compound; space group; system; functional; remark; (+1/0) defect level above the top of the valence band [eV]
Na2S; Fm-3m; P_{S}; ML-r2SCAN with HSE06 band edges; further charges may be stable; 0.80
Sc2CaSi3O10; P21/m; Ca_{Sc}; ML-DD-RSH-CAM; further charges may be stable; 1.07
Zr3TiO8; P-1; interstitial H; ML-r2SCAN with HSE06 band edges; further charges may be stable; 3.67
PrNbO4; C2/c; interstitial Nb; ML-r2SCAN with HSE06 band edges; "further charges may be stable; 4f levels left out"; 4.04
HfCu2Te3; C2/m; Ni_{Cu}; ML-HSE06; further charges may be stable; 0.01
Ra3BO3As; P63/mmc; v_{As}; ML-HSE06; further charges may be stable; 2.14
MnFrP; P4/nmm; O_{P}; ML-HSE06; further charges may be stable; 1.02
LiPrS2; Fd-3m; Sc on Pr's site; ML-r2SCAN+rVV10 with HSE06 band edges; "further charges may be stable; 4f levels left out"; 0.14
BiSbTe3; R3m; H_{i}; ML-HSE06; further charges may be stable; 0.59
MoO3; Pna21; interstitial H; ML-DD-RSH-CAM; further charges may be stable; 3.44
La3BeVS7; P63; F on S's site; ML-r2SCAN+rVV10 with HSE06 band edges; further charges may be stable; 1.22
TiMnLa2S6; P21/c; S_{Mn}; ML-r2SCAN with HSE06 band edges; further charges may be stable; 0.51
VTmO4; I41/amd; O_{i}; ML-r2SCAN with HSE06 band edges; "further charges may be stable; 4f levels left out"; 1.06
BeCd3Te4; P-43m; Cd_{Te}; ML-HSE06; further charges may be stable; 1.01
GaAgSi2As4; I-4; v_{Si}; ML-HSE06; further charges may be stable; 0.20
Nb3ScO6; P6322; Nb_{Sc}; ML-DD-RSH-CAM; further charges may be stable; 0.97